crystal  space group  case  functional  γ_surf [J m-2]
MnZrPd4  P4/mmm  (001) surface  ML-r²SCAN  1.7